A fitted model's guesses for possibly hypothetical materials (not simulated directly):

Calculations on amorphous 73.4ZrO2–18.3Al2O3–8.3HfO2 (mol%) with ML-r2SCAN+rVV10 (remark: a learned potential made the glass) yield a mass density (ρ) of 5.25 g/cm^3.

With ML-r2SCAN+rVV10, we obtain for the monoclinic Rb3BiSe3 (2 1 0) surface (C2/c) a surface energy per unit area of 0.26 J/m^2.

Calculations on an amorphous SiO2/HfO2 stack with an oxide layer whose cations are 50% beryllium and 50% vanadium with ML-r²SCAN (remark: a learned potential made the glass; this method failed a lab check; the HfO2 is largely crystalline) yield a Vth shift of -0.007 V.

Calculations on ZrH on ZnTe(001) with ML-r²SCAN yield an interfacial energy γ of 0.00 J/m^2.

Calculations on Ca5Al5Sn (R-3m) with ML-r²SCAN yield a formation energy per atom of -0.40 eV/atom.

Calculations on Cr3Re4Sn9Ge2O39 (Fmm2) with ML-r²SCAN (remark: without LO-TO splitting) yield a highest Γ-point phonon frequency of 849 1/cm.

Calculations on CaSb4S4 (P-1) with ML-optB88-vdW yield a formation energy per atom of -0.63 eV/atom.

Calculations on Cr2Pd6Au (Fmmm) with ML-r²SCAN yield a Drude plasma energy ħΩ_p of 3.43 eV.

With ML-r2SCAN+rVV10 with HSE06 band edges, we obtain for Sm on Ca's site in CaYCuTeSe2 (Cmcm) (in the growth that favours it most) (remark: further charges may be stable) an E_form (EF at midgap) of 0.51 eV.

With ML-r2SCAN+rVV10, we obtain for amorphous Sb30Zr19Se51 (remark: a learned potential made the glass) a formation energy per atom of -0.60 eV/atom.

Calculations on the fluorite CaF2(111)/trigonal CaMg2Sb2(10-11) heterojunction with ML-r2SCAN+rVV10 with HSE06 band edges yield a VBM of CaF2 relative to CaMg2Sb2 of -6.54 eV.

With ML-r2SCAN+rVV10 with HSE06 band edges, we obtain for interstitial H in Al4Ag4TeS6O (P1) (in the growth that favours it most) (remark: further charges may be stable) an E_form (EF at midgap) of 1.27 eV.

With ML-r²SCAN, we obtain for Br in Cu at 800 K a ΔG_seg at grain boundaries of -1.10 eV.

Calculations on amorphous 50SnO2–28ZnO–11ZrO2–11SiO2 (mol%) with ML-r²SCAN (remark: a learned potential made the glass) yield a static dielectric constant of 14.1.

With ML-r2SCAN+rVV10 with HSE06 band edges, we obtain for Im-3m V(110) on R-3c LaAlO3(0001) (remark: this method failed a lab check) an n-type Schottky barrier height of 0.97 eV.

Calculations on Re3B on Si(111) with ML-r²SCAN yield an interfacial energy γ of 1.30 J/m^2.

Calculations on Sn2SeO3 (R-3m) with ML-r2SCAN+rVV10 yield a shear modulus G of 38.1 GPa.

Calculations on amorphous Mg72La17Y11 oxynitride with 27% N with ML-r2SCAN with HSE06's shift (remark: a learned potential made the glass; this method failed a lab check) yield an estimated Tauc gap of 3.17 eV.

Calculations on the triclinic Sc4Hf3O12 (1 1 1) surface (P-1) with ML-RPBE yield a ΔE_H (RPBE) of 1.02 eV.

Calculations on tetragonal K2MgZnGa2Ge3 (P4/nmm) with ML-r²SCAN yield a room-temperature resistivity of 43.3 μΩ-cm.

Calculations on Pt on In's site in AgCuInGaTe4 (I-4) with ML-HSE (remark: further charges may be stable) yield a (0/1−) thermodynamic transition level above the valence band edge of 0.43 eV.

With ML-GGA-PBEsol, we obtain for the hexagonal Hf3Nb2Ge3 (0001) surface (P63/mcm) a work function φ of 3.65 eV.

Calculations on the monoclinic KSn(Ge2O4)F (1 0 0) surface (P21/c) (from the bulk band edges) with ML-r2SCAN+rVV10 yield an IP of 5.16 eV.

With ML-HSE, we obtain for the arsenic vacancy in trigonal BaCd5As4 (P-3m1) (remark: further charges may be stable) a (1+/0) thermodynamic transition level above the valence band edge of 0.38 eV.